Compound	Theory	Remark	Ideal work of separation (W_sep) [J/m^2]
I4/mcm V5Si3(110) on P21/c ZrO2(110)	ML-r2SCAN+rVV10	this method failed a lab check	2.2
P63/mmc Er(0001) on Pnma Ca2Si(001)	ML-r2SCAN+rVV10	this method failed a lab check	1.6
bct In (101)/hexagonal WC (11-20) interface	ML-r2SCAN+rVV10	this method failed a lab check	2.5
tetragonal TiAl (001)/MgCu2-type YPt2 (110) interface	ML-r2SCAN+rVV10	this method failed a lab check	4.5
cubic LaAlO3 (110)/B3 AlSb (100) interface	ML-r2SCAN+rVV10	this method failed a lab check	1.2
tetragonal ZrAl3 (001)/tetragonal AgGaSe2 (101) interface	ML-r2SCAN+rVV10	this method failed a lab check	1.6
hexagonal AlN (10-10)/cubic NiMnSb (110) interface	ML-r2SCAN+rVV10	this method failed a lab check	1.8
rhombohedral BaSnF6 (10-10)/cubic MgSe (100) interface	ML-r2SCAN+rVV10	this method failed a lab check	0.5
face-centered cubic Au (111)/cubic K2Pt (110) interface	ML-r2SCAN+rVV10	this method failed a lab check	1.4
orthorhombic Sb2Se3 (100)/tetragonal MgH2 (110) interface	ML-r2SCAN+rVV10	this method failed a lab check	0.3
rhombohedral IrF3 (01-12)/rhombohedral RbLuO2 (10-14) interface	ML-r2SCAN+rVV10	this method failed a lab check	1.4
rhombohedral BaSnF6 (01-12)/orthorhombic Bi2MoO6 (120) interface	ML-r2SCAN+rVV10	this method failed a lab check	0.6